Rough figures, taken from calculations and perturbed at random

1. α-quartz SiO2, nearest-neighbour pair of a single C atom replacing O and the C-on-O substitution: approximate HSE06 pair binding energy for a Fermi level at mid-gap 4.39 eV